Compound & Symmetry & Functional & Cohesive energy [eV/atom] \\
\hline
PdCu2Sb2 & C2/m & ML-r2SCAN & 3.53 \\
MgCa6O7 & R3 & ML-r2SCAN+rVV10 & 5.71 \\
Ba6CoRh & R-3 & ML-r2SCAN & 2.76 \\
Nb3TlMo10N7 & C2/m & ML-r2SCAN & 5.83 \\
Cu$_{6}$Hg$_{2}$As$_{8}$PdW$_{2}$ & Cm & ML-r2SCAN+rVV10 & 3.78 \\
MnFeGe2 & Amm2 & ML-r2SCAN & 3.89 \\
TaSn$_{2}$ & P6$_{3}$/mmc & ML-r2SCAN & 4.69 \\
CdAg2F4 & Cmmm & ML-r2SCAN & 3.10 \\